Estimated by a model fitted to DFT

Compound & Space group & Case & Functional & Result \\
\hline
bulk 2H-MoS2 & - & single S vacancy next to substitutional Si on the Mo site & ML-predicted HSE06 & equilibrium binding energy at mid-gap 0.71 eV \\
diamond-cubic germanium & - & substitutional Ga dopant next to the vanadium interstitial & ML-estimated hybrid DFT (HSE06) & binding energy (positive if they attract) (Fermi level at mid-gap) 0.7 eV \\
h-BN & P63/mmc & C on N's site next to Sc on B's site & estimated HSE06 & binding energy (attraction positive) for C_N(0) + Sc_B(+1) → C_N–Sc_B(+1) 0.86 eV \\
4H-SiC & P63mc & Nb on C's site next to interstitial O & estimated HSE06 & binding energy (positive if they attract) (Fermi level at the valence band's top) 0.94 eV \\
MgO & Fm-3m & Br_O substitutional defect next to Al occupying one Mg site & ML-HSE06 & complex binding energy with E_F at the conduction band's bottom 1.19 eV \\
zinc-blende CdTe & - & As substituting for Te and the I_Te substitutional defect on neighbouring sites & ML-predicted HSE06 & binding energy when E_F lies at mid-gap 0.37 eV \\
wurtzite AlN & - & K_Al-Sb_Al pair & ML-HSE06 & binding energy for K_Al(-2) + Sb_Al(+2) → K_Al–Sb_Al(0) 2.05 eV \\
monoclinic HfO2 & - & Sr on Hf's site next to interstitial Cr & ML-HSE06 & binding energy of the 0 complex 1.42 eV \\